Estimates from a network trained on simulations for real and hypothetical materials (not calculations).

At the ML-r2SCAN level, orthorhombic Ca3Pr12Y6Sc2In (Cmmm) shows a 44 component of the elastic stiffness tensor in Voigt notation of 24 GPa.
According to ML-r²SCAN+rVV10 and r²SCAN, Zn2SeS (I-42m) has a 44 component of the elastic stiffness tensor in Voigt notation of 46 GPa.
According to ML-r2SCAN, hexagonal hafnium iridium carbide (Hf4Ir3C6) (P63/mmc) has a 44 component of the elastic stiffness tensor in Voigt notation of 130 GPa.
At the ML-r2SCAN level, TbZr3Ir2 (Pmc21) shows a 44 component of the elastic stiffness tensor in Voigt notation of 35 GPa.
At the ML-r2SCAN level, trigonal calcium magnesium nickel germanide (CaMgNi2Ge2) (P-3m1) shows a 44 component of the elastic stiffness tensor in Voigt notation of 43 GPa.
At the ML-r2SCAN level, orthorhombic barium lanthanum oxide (BaLa2O4) (Cmcm) shows a 44 component of the elastic stiffness tensor in Voigt notation of 26 GPa.
At the ML-r2SCAN level, Er5Pt2In (I4/mcm) shows a 44 component of the elastic stiffness tensor in Voigt notation of 31 GPa.
At the ML-r²SCAN+U level, tetragonal AcMnSbO6 (P42nm) shows a 44 component of the elastic stiffness tensor in Voigt notation of 65 GPa.
At the ML-r2SCAN level, monoclinic intermetallic Mn2ZnCo6 (C2/m) shows a 44 component of the elastic stiffness tensor in Voigt notation of 100 GPa.
According to ML-r2SCAN, tetragonal intermetallic Sr2NiAg3Ga4 (P-4m2) has a 44 component of the elastic stiffness tensor in Voigt notation of 27 GPa.
At the ML-r2SCAN level, cubic manganese selenide (Mn3Se4) (Fd-3m) shows a 44 component of the elastic stiffness tensor in Voigt notation of 25 GPa.
At the ML-r2SCAN level, orthorhombic intermetallic La2CoFePd4 (Amm2) shows a 44 component of the elastic stiffness tensor in Voigt notation of 27 GPa.
At the ML-r2SCAN level, orthorhombic CaIrS2O7 (Imma) shows a 44 component of the elastic stiffness tensor in Voigt notation of 37 GPa.
At the ML-r2SCAN level, tetragonal TiSeSb (P4/nmm) shows a 44 component of the elastic stiffness tensor in Voigt notation of 23 GPa.
At the ML-r²SCAN+rVV10 level, rhombohedral zirconium vanadium sulfide (Zr3VS8) (R-3m) shows a 44 component of the elastic stiffness tensor in Voigt notation of 4 GPa.
At the ML-r2SCAN level, Pt2NiAl (P4/mmm) shows a 44 component of the elastic stiffness tensor in Voigt notation of 134 GPa.
According to ML-r2SCAN, LaRu2VSi (I4mm) has a 44 component of the elastic stiffness tensor in Voigt notation of 42 GPa.
According to ML-r²SCAN+U, tetragonal rhodium cobalt oxide (Rh2CoO4) (I4/mmm) has a 44 component of the elastic stiffness tensor in Voigt notation of 50 GPa.
According to ML-r2SCAN, tetragonal magnesium yttrium platinum oxide (MgY2PtO5) (P4/mbm) has a 44 component of the elastic stiffness tensor in Voigt notation of 37 GPa.
At the ML-r2SCAN level, cubic Y5CrCuPd6Pt (F-43m) shows a 44 component of the elastic stiffness tensor in Voigt notation of 31 GPa.
According to ML-r²SCAN+rVV10, monoclinic Ac4BeCCl5 (C2/m) has a 44 component of the elastic stiffness tensor in Voigt notation of 19 GPa.
According to ML-r2SCAN, GeTa2O6 (Cc) has a 44 component of the elastic stiffness tensor in Voigt notation of 81 GPa.
According to ML-r2SCAN, orthorhombic Ce12SiGe3N4 (Cmcm) has a 44 component of the elastic stiffness tensor in Voigt notation of 40 GPa.
At the ML-r2SCAN level, monoclinic yttrium iridium oxide (Y2IrO5) (C2/m) shows a 44 component of the elastic stiffness tensor in Voigt notation of 66 GPa.